A fitted model's guesses for possibly hypothetical materials (not calculations).

[ML-HSE06] P19H12Sr2O2 in P63, hexagonal: predicted minimum direct band gap = 2.4 eV
[ML-r2SCAN] Mn3InAs3 in C2221: predicted minimum direct band gap = 0.5 eV
[ML-r2SCAN+rVV10] ordered Mg0.8Zn0.2S in P3m1, trigonal: predicted minimum direct band gap = 3.3 eV
[ML-r2SCAN] V2U3Li2O15 in I41/amd, tetragonal: predicted minimum direct band gap = 2.6 eV
[ML-r2SCAN] Fe2Sr3O5Te in P4/mmm, tetragonal: predicted minimum direct band gap = 0.8 eV
[ML-HSE06] Gd2KCsO4 in P-6m2, hexagonal: predicted minimum direct band gap = 4.7 eV
[ML-r2SCAN+U] Bi3TeO8 in P1: predicted minimum direct band gap = 0.8 eV
[ML-r2SCAN] AlPuRb4Cs4O10 in I4, tetragonal: predicted minimum direct band gap = 1.6 eV
[ML-HSE06] Ba2H3F in P-3m1, trigonal: predicted minimum direct band gap = 3.5 eV
[ML-HSE06] ordered CaSe0.5S0.5 in I-42d, tetragonal: predicted minimum direct band gap = 4.0 eV
[ML-HSE06] Fe2ScAgO8 in I-4m2, tetragonal: predicted minimum direct band gap = 1.6 eV
[ML-r2SCAN] YKO2 in P63/mmc, hexagonal: predicted minimum direct band gap = 4.8 eV